{"compound": "Y2MgO4", "space_group": "Fd-3m", "method": "ML-r2SCANh", "ion-clamped dielectric constant": 3.35}
{"compound": "Li2PbSe3", "space_group": "Cmc2_1", "system": "Ru_Se center", "method": "ML-HSE06", "remark": "further charges may be stable", "(1+/0) level relative to the valence band maximum [eV]": 0.88}
{"compound": "TiTaGaN", "space_group": "P6_3mc", "system": "(10-10)-oriented surface", "method": "ML-r2SCAN", "surface formation energy [J m-2]": 1.75}
{"compound": "Ta18Ga6As2C5", "space_group": "P-4m2", "method": "ML-r2SCAN", "B_0 [GPa]": 220}
{"compound": "MoN/AlN(0001) metal-semiconductor junction", "method": "ML-r2SCAN with HSE06 band edges", "remark": "this method failed a lab check", "Schottky barrier height for electrons [eV]": 2.99}
{"compound": "a-Sn0.59Zn0.26Si0.15Ox", "method": "ML-r2SCAN+rVV10", "remark": "a learned potential made the glass", "Young's modulus E [GPa]": 110}
{"compound": "Bi/InAs(100) metal-semiconductor junction", "method": "ML-r2SCAN", "interface energy [J m-2]": 0.54}
{"compound": "Bi(0001) on LiYF4(101) (scheelite structure)", "method": "ML-r2SCAN+rVV10", "remark": "this method failed a lab check", "work of separation (WoS) [J m-2]": 0.20}